{"compound": "glassy Bi₀.₅₄Ta₀.₂₄Ti₀.₂₂O₁.₈₅", "method": "ML-r2SCAN+rVV10", "remark": "a learned potential made the glass", "E [GPa]": 68}
{"compound": "glassy In₀.₃₇Te₀.₂₈Se₀.₃₅", "method": "ML-r2SCAN+rVV10", "remark": "a learned potential made the glass", "E [GPa]": 29.4}
{"compound": "melt-quenched amorphous Fe₀.₇₇Y₀.₀₈Co₀.₀₈B₀.₀₇", "method": "ML-r2SCAN", "remark": "a learned potential made the glass; the modulus is about 15% above a fully relaxed glass's", "E [GPa]": 122}
{"compound": "melt-quenched amorphous Ni₀.₆₅Co₀.₁₈Si₀.₀₇P₀.₁", "method": "ML-r2SCAN", "remark": "a learned potential made the glass; the modulus is about 15% above a fully relaxed glass's", "E [GPa]": 128}
{"compound": "glassy Sb₀.₃₈Te₀.₂₈S₀.₃₄", "method": "ML-r2SCAN+rVV10", "remark": "a learned potential made the glass", "E [GPa]": 20.3}
{"compound": "glassy Si₀.₈₄P₀.₁Al₀.₀₆O₂.₀₂", "method": "ML-r2SCAN+rVV10", "remark": "a learned potential made the glass", "E [GPa]": 66}
{"compound": "melt-quenched amorphous Mo₀.₆₈Co₀.₃₂", "method": "ML-r2SCAN", "remark": "a learned potential made the glass; the modulus is about 15% above a fully relaxed glass's", "E [GPa]": 170}
{"compound": "amorphous As49Sb14Se37", "method": "ML-r2SCAN+rVV10", "remark": "a learned potential made the glass", "E [GPa]": 19.7}
{"compound": "glassy Sr₀.₉₂O₀.₀₈ (mass density 2.232 g cm⁻³)", "method": "ML-r2SCAN+rVV10", "remark": "a learned potential made the glass", "E [GPa]": 22.9}
{"compound": "melt-quenched amorphous W₀.₆₂Sc₀.₂₃Zr₀.₁₂B₀.₀₃", "method": "ML-r2SCAN", "remark": "a learned potential made the glass; the modulus is about 15% above a fully relaxed glass's", "E [GPa]": 122}
{"compound": "glassy ZnO-B2O3-WO3 (molar ratio 79.3:11.7:8.9)", "method": "ML-r2SCAN+rVV10", "remark": "a learned potential made the glass", "E [GPa]": 77}
{"compound": "glassy ZrO2-Y2O3-HfO2 (molar ratio 50.6:20.5:28.9)", "method": "ML-r2SCAN+rVV10", "remark": "a learned potential made the glass", "E [GPa]": 133}